Crystal & Space group & Case & Functional & Remark & Result \\
\hline
trigonal ordered Mg$_{0.125}$Cd$_{0.875}$O & P3m1 & - & ML-r2SCAN meta-GGA & - & estimated band-gap energy 0.40 eV \\
Fe5B2Sb & I4/mcm & neutral Fe vacancy, Fe-rich & ML-r2SCAN meta-GGA & - & formation energy 0.77 eV \\
1L BiOI supported on RhTe$_2$ & - & - & ML-r2SCAN+rVV10 & - & unrelaxed work of separation W$_{sep}$ 0.24 J/m2 \\
non-crystalline Si–Mg–O–N (29.1 at.% Si, 10.8 at.% Mg, 42.7 at.% O and 17.5 at.% N) & - & - & ML-HSE06 hybrid DFT & a learned potential made the glass & estimated E$_g$ including tail states 4.45 eV \\
diamond(111) covered by ScNiGa$_2$ & - & - & ML-r2SCAN with HSE06 band edges & this method failed a lab check & n-type barrier height 4.05 eV \\
HfGeTe$_4$(010) [Cmc2$_1$]/Cs$_2$SnCl$_6$(110) [Fm$\bar{3}$m] & - & - & ML-r2SCAN+rVV10 with HSE06 band edges & - & valence-band edge of HfGeTe$_4$ above that of Cs$_2$SnCl$_6$ 3.55 eV \\
(10$\bar{1}$0) hexagonal titanium monophosphide surface & P6$_3$/mmc & - & ML-RPBE & - & E$_{ads}$(H) from RPBE -0.30 eV \\
orthorhombic Sc$_3$FeO$_6$ & Cmc2$_1$ & calculated at 300 K & ML-r2SCAN+U & - & k$_L$ (no isotope scattering) 4.3 W/mK \\
(01$\bar{1}$8) rhombohedral ordered Hf$_{0.75}$Ti$_{0.25}$C surface & R$\bar{3}$m & - & ML-r2SCAN meta-GGA & - & surface energy 1.80 J/m2 \\
BaNiO2 & Cmcm & Ba diffusion via vacancies, ion charge: 2, path: the easiest & ML-r2SCAN+U on a learned potential's paths & - & E$_m$ 1.60 eV \\
non-crystalline Al–Si–Zr–O (17 at.% Al, 14.1 at.% Si, 5.1 at.% Zr and 63.8 at.% O) & - & - & ML-r2SCAN+rVV10 & a learned potential made the glass & formation energy per atom (E$_{form}$) -3.14 eV per atom \\
Cd & Fm-3m & dilute Ti solute & ML-r2SCAN meta-GGA & - & E$_{sol}$ relative to the pure solute element 0.60 eV \\